AlHf2MgN4 (R-3) by ML-r2SCAN -> plasma energy 3.98 eV